Machine-learning estimates for materials that may not exist (not calculations).

1. film of Ba$_2$ZnN$_2$(001) [I4/mmm] on SrSe(100) [Fm-3m]: ML-r2SCAN+rVV10 shortest interatomic distance across the interface 2.65 Å